Surrogate-model predictions

| Crystal | Functional | Remark | Work of separation [J/m^2] |
|---|---|---|---|
| SrF2(111) [Fm-3m] on top of Cs2O(0001) [R-3m] | ML-r2SCAN+rVV10 | - | 0.27 |
| NiAl(110)–pseudobrookite-type Ta3N5(110) interface | ML-r2SCAN+rVV10 | this method failed its lab check | 1.34 |
| W5Si3(101) [I4/mcm] on top of Rb2Se(111) [Fm-3m] | ML-r2SCAN+rVV10 | this method failed a lab check: work of separation | 0.94 |
| NbTe4(100) [P4/mcc] on top of TaAs2(20-1) [C2/m] | ML-r2SCAN+rVV10 | - | 0.65 |
| Fe3C(110) [Pnma] on top of NdHg(111) [Pm-3m] | ML-r2SCAN+rVV10 | - | 2.75 |
| Tm(0001) [P63/mmc] on top of NaRhO2(10-14) [R-3m] | ML-r2SCAN+rVV10 | this method failed a lab check: work of separation | 3.76 |
| Ni(001) on Ni2Si(100) (Co2Si structure) | ML-r2SCAN+rVV10 | this method has passed no lab check, and failed one on pairs that react | 4.35 |
| Rh(100) [Fm-3m] on top of NaInSe2(10-14) [R-3m] | ML-r2SCAN+rVV10 | this method failed a lab check: work of separation | 2.03 |